Estimates, from a fitted model

Zn3HgS4 has an ML-estimated thermal conductivity that is 1.78 W/(m K).
The room-temperature ML-estimated thermal conductivity of YSbSe3 is 0.97 W/(m K).